ML-r²SCAN+rVV10 gives tetragonal SrMg6Zn2 intermetallic [P4/mmm] a predicted band gap of 0.00 eV. ML-DFT (r2SCAN) gives CsTaO(P2O7) [P21/c] an electron effective mass of 4.7 electron masses. ML-DFT (r2SCAN) predicts that cubic RuIrGa2 intermetallic [Fm-3m] has a plasma frequency of 6.68 eV. ML-HSE06 with spin-orbit coupling where it matters, averaged at 300 K, over all directions predicts that tetragonal PaCeN2Te [I4mm] has a mean hole mass in HSE06 of 13.2 mₑ.